compound	space group	functional	bulk modulus B [GPa]
Mo2CoGa3	P6_3/mmc	ML-DFT-r2SCAN	197
CaMn4In3Pt5C	Cmcm	ML-DFT-r2SCAN	119
Ti16Al3V3	R-3m	ML-DFT-r2SCAN	110
BaMg4ZnN4	P-31m	ML-DFT-r2SCAN	104
AlTiNS2	P3m1	ML-r²SCAN+rVV10	58
Mg3Ga3CuRh	R-3m	ML-r²SCAN+rVV10	89
Ba5Sr8In2Mo6O29	P-1	ML-DFT-r2SCAN	145
Mg3Zr12Sc6P16	P6/mmm	ML-DFT-r2SCAN	124
Mg3MnSn4Pd3Rh2	R3	ML-DFT-r2SCAN	112
BaHf2Te9Ir2Pb	Amm2	ML-DFT-r2SCAN	34
ZnSnGe2O6	C2/c	ML-r²SCAN+rVV10	55
Hf9Zr6Mn10Si20	R3	ML-DFT-r2SCAN	141
Ba3Sr3Mn4Cr2O18	P321	ML-DFT-r2SCAN	113
Zr9Ag9BCl24F12	F-43m	ML-r²SCAN+rVV10	36
LaAg2Bi2	Pm	ML-DFT-r2SCAN	61
SrHgTe2	I4/mcm	ML-r²SCAN+rVV10	35